Surrogate-model predictions for known or invented materials (not simulated directly).

When Sn on As's site in CdIn2GeAs4 [I-42m] (in the growth that favours it most) is calculated with ML-r²SCAN+rVV10 with HSE06 band edges (remark: further charges may be stable), the defect formation energy of the 0 charge state for E_F at the valence band edge is 1.28 eV.

When YBAs2O6 [C2/c] (at T = 300 K) is calculated with ML-r²SCAN+U+rVV10, the lattice component of thermal conductivity (κ_l) is 3.44 W m⁻¹ K⁻¹.